Predictions of a model fitted to DFT for known or invented materials (not calculations):

We ran ML-r²SCAN+rVV10 on glassy Ge<sub>10</sub>Te<sub>18</sub>S<sub>72</sub> (at.%) (remark: a learned potential made the glass) and found that its formation energy is 0.01 eV/atom.
We ran ML-r²SCAN+rVV10 on glassy Nb<sub>53</sub>Si<sub>13</sub>O<sub>8</sub>H<sub>26</sub> (at.%, 2.177 g/cc) (remark: a learned potential made the glass) and found that its formation energy is -0.42 eV/atom.
We ran ML-r²SCAN+rVV10 on glassy (Al<sub>2</sub>O<sub>3</sub>)<sub>0.252</sub>(HfO<sub>2</sub>)<sub>0.425</sub>(Ta<sub>2</sub>O<sub>5</sub>)<sub>0.189</sub>(Y<sub>2</sub>O<sub>3</sub>)<sub>0.134</sub> (remark: a learned potential made the glass) and found that its formation energy is -3.43 eV/atom.
When glassy Al<sub>24</sub>Sn<sub>4</sub>Te<sub>48</sub>Se<sub>24</sub> (at.%) is calculated with ML-r²SCAN+rVV10 (remark: a learned potential made the glass), the formation energy is -0.36 eV/atom.
We ran ML-r²SCAN+rVV10 on glassy (HfO<sub>2</sub>)<sub>0.837</sub>(La<sub>2</sub>O<sub>3</sub>)<sub>0.099</sub>(Ta<sub>2</sub>O<sub>5</sub>)<sub>0.064</sub> (remark: a learned potential made the glass) and found that its formation energy is -3.69 eV/atom.
When glassy (SiO<sub>2</sub>)<sub>0.467</sub>(CaO)<sub>0.422</sub>(Y<sub>2</sub>O<sub>3</sub>)<sub>0.111</sub> is calculated with ML-r²SCAN+rVV10 (remark: a learned potential made the glass), the formation energy is -3.34 eV/atom.
When glassy (SnO<sub>2</sub>)<sub>0.59</sub>(In<sub>2</sub>O<sub>3</sub>)<sub>0.282</sub>(GeO<sub>2</sub>)<sub>0.128</sub> is calculated with ML-r²SCAN+rVV10 (remark: a learned potential made the glass), the formation energy is -1.76 eV/atom.
We ran ML-r²SCAN+rVV10 on glassy (HfO<sub>2</sub>)<sub>0.817</sub>(P<sub>2</sub>O<sub>5</sub>)<sub>0.124</sub>(Y<sub>2</sub>O<sub>3</sub>)<sub>0.059</sub> (remark: a learned potential made the glass) and found that its formation energy is -3.47 eV/atom.
We ran ML-r²SCAN+rVV10 on glassy Y<sub>0.52</sub>Si<sub>0.41</sub>Al<sub>0.07</sub>O<sub>0.75</sub>N<sub>0.64</sub> (remark: a learned potential made the glass) and found that its formation energy is -2.56 eV/atom.
When glassy Si<sub>8</sub>As<sub>25</sub>Sb<sub>39</sub>Se<sub>28</sub> (at.%) is calculated with ML-r²SCAN+rVV10 (remark: a learned potential made the glass), the formation energy is -0.04 eV/atom.
We ran ML-r²SCAN+rVV10 on glassy (Nb<sub>2</sub>O<sub>5</sub>)<sub>0.328</sub>(Bi<sub>2</sub>O<sub>3</sub>)<sub>0.248</sub>(ZrO<sub>2</sub>)<sub>0.4</sub>(Ga<sub>2</sub>O<sub>3</sub>)<sub>0.024</sub> (remark: a learned potential made the glass) and found that its formation energy is -2.66 eV/atom.
We ran ML-DFT (r2SCAN) on amorphous Co58B29Si13 (remark: a learned potential made the glass) and found that its formation energy is -0.10 eV/atom.
We ran ML-r²SCAN+rVV10 on melt-quenched amorphous Fe<sub>60</sub>Al<sub>40</sub> (2.982 g/cc) (remark: a learned potential made the glass) and found that its formation energy is 0.21 eV/atom.
We ran ML-r²SCAN+rVV10 on amorphous Hf75Sc25 oxynitride with 34% N (remark: a learned potential made the glass) and found that its formation energy is -3.04 eV/atom.
We ran ML-r²SCAN+rVV10 on amorphous Ge60Mo40 oxide (remark: a learned potential made the glass) and found that its formation energy is -1.95 eV/atom.
We ran ML-r²SCAN+rVV10 on glassy (In<sub>2</sub>O<sub>3</sub>)<sub>0.361</sub>(SiO<sub>2</sub>)<sub>0.354</sub>(SnO<sub>2</sub>)<sub>0.286</sub> (remark: a learned potential made the glass) and found that its formation energy is -2.09 eV/atom.
When glassy Ni<sub>11</sub>Ge<sub>5</sub>B<sub>21</sub>P<sub>63</sub> (at.%) is calculated with ML-DFT (r2SCAN) (remark: a learned potential made the glass), the formation energy is -0.07 eV/atom.
We ran ML-r²SCAN+rVV10 on glassy TiO<sub>2</sub>–ZrO<sub>2</sub>–SiO<sub>2</sub> (62 mol% TiO<sub>2</sub>, 20 mol% ZrO<sub>2</sub>, 18 mol% SiO<sub>2</sub>) (remark: a learned potential made the glass) and found that its formation energy is -3.30 eV/atom.
We ran ML-r²SCAN+rVV10 on glassy Hf<sub>0.8</sub>B<sub>0.2</sub>O<sub>0.91</sub>N<sub>0.66</sub> (remark: a learned potential made the glass) and found that its formation energy is -2.66 eV/atom.
When amorphous Si88Sr12 oxynitride with 67% N is calculated with ML-r²SCAN+rVV10 (remark: a learned potential made the glass), the formation energy is -1.69 eV/atom.
When amorphous As49Ge20Se31 is calculated with ML-r²SCAN+rVV10 (remark: a learned potential made the glass), the formation energy is -0.01 eV/atom.
When glassy (ZrO<sub>2</sub>)<sub>0.652</sub>(HfO<sub>2</sub>)<sub>0.243</sub>(B<sub>2</sub>O<sub>3</sub>)<sub>0.105</sub> is calculated with ML-r²SCAN+rVV10 (remark: a learned potential made the glass), the formation energy is -3.49 eV/atom.
We ran ML-r²SCAN+rVV10 on glassy (GeO<sub>2</sub>)<sub>0.718</sub>(Nb<sub>2</sub>O<sub>5</sub>)<sub>0.147</sub>(La<sub>2</sub>O<sub>3</sub>)<sub>0.09</sub>(Bi<sub>2</sub>O<sub>3</sub>)<sub>0.045</sub> (remark: a learned potential made the glass) and found that its formation energy is -2.27 eV/atom.
When amorphous Zr55Ta34Hf11 oxide is calculated with ML-r²SCAN+rVV10 (remark: a learned potential made the glass), the formation energy is -3.44 eV/atom.